# Machine-learning estimates for possibly hypothetical materials (not simulated directly)

[ML-r2SCAN+rVV10] Cu2SiS3 (Fdd2), at 300 K: k_L (no isotope scattering) = 4.2 W/(m K)
[ML-r2SCAN+U] VCrSc2O6 (R3), evaluated at temperature T = 300 K: k_L (no isotope scattering) = 14.4 W/(m K)
[ML-r2SCAN+U] ZnCrO(PO4) (C2/c), at 300 K: k_L (no isotope scattering) = 3.9 W/(m K)
[ML-r²SCAN] C4H10ClNO (P-1), evaluated at temperature T = 300 K: k_L (no isotope scattering) = 1.59 W/(m K)
[ML-r²SCAN] Sm2GeO5 (Pnma), at 300 K: k_L (no isotope scattering) = 6.7 W/(m K)
[ML-r²SCAN] OsNd2NaO6 (P21/c), evaluated at temperature T = 300 K: k_L (no isotope scattering) = 3.4 W/(m K)
[ML-r²SCAN] LaTa3O6 (P6322), temperature: 300: isotopically pure average lattice thermal conductivity at room temperature (r2SCAN, BTE) = 25.6 W/(m K)
[ML-r²SCAN] ScY3O6 (P21/c), evaluated at temperature T = 300 K: k_L (no isotope scattering) = 3.00 W/(m K)
[ML-r²SCAN] Ba3RaCa12As8O4 (P1), at 300 K: k_L (no isotope scattering) = 1.39 W/(m K)
[ML-r2SCAN+U] WNiMg2O6 (R3), evaluated at temperature T = 300 K: k_L (no isotope scattering) = 7.3 W/(m K)
[ML-r²SCAN] Ca2GaPaO6 (P21/c): isotopically pure average lattice thermal conductivity at room temperature (r2SCAN, BTE) = 4.1 W/(m K)
[ML-r²SCAN] Rh2ZnO4 spinel, temperature: 300: isotopically pure average lattice thermal conductivity at room temperature (r2SCAN, BTE) = 58 W/(m K)